Estimates from a network trained on simulations for materials that may not exist (not calculations):

- Zr2GaAl2 (space group Fdd2): ML-r²SCAN enthalpy of formation -0.62 eV/atom